Compound; Space group; Method; Electron effective mass [electron masses]
C8H6IN3; #33; ML-r²SCAN+rVV10; 5.6
Ra2AmTaO6; Cmc21; ML-r²SCAN; 7.8
RbBiGeO4; #11; ML-r²SCAN; 1.08
Al3Ga9Sb4P8; #121; ML-r²SCAN+rVV10; 0.35
Zn2SnSiN4; #121; ML-r²SCAN; 0.214
K2CsAsCl6; #146; ML-r²SCAN+rVV10; 3.0
NaYP4O12; #14; ML-r²SCAN; 0.55
KMnUCl6; P-31c; ML-r²SCAN+U; 21.0
LiIn11Bi3SbTe20; #188; ML-r²SCAN+rVV10; 0.29
Rb2Cd3Br8; C2/m; ML-r²SCAN+rVV10; 0.39
BeZn2Ag3I3F6; R-3; ML-r²SCAN+U; 0.37
Cs3SbS4; #62; ML-r²SCAN+rVV10; 0.82
KSr3SbO6; Cm; ML-r²SCAN; 0.45
Np3Pa6V2CoO24; #65; ML-r²SCAN+U; 13.5
SiGeSe12O16; P3; ML-r²SCAN; 2.01
RbBaAsS4; #11; ML-r²SCAN+rVV10; 0.82
V3Fe4TeSe9S3F8; #14; ML-r²SCAN+U; 5.3
H21OsC25N7O12; #20; ML-r²SCAN+rVV10; 9.6
Rb8Cu2SnBr12; #167; ML-r²SCAN+rVV10; 0.83
Be5SeS4; I-4m2; ML-r²SCAN; 0.41
Na3HI2; P-3m1; ML-r²SCAN+rVV10; 0.54
BaSr2CuF8; #2; ML-r²SCAN; 40
CaLa2PtO6; #14; ML-r²SCAN; 2.09
CsTlTePIr; #2; ML-r²SCAN; 0.93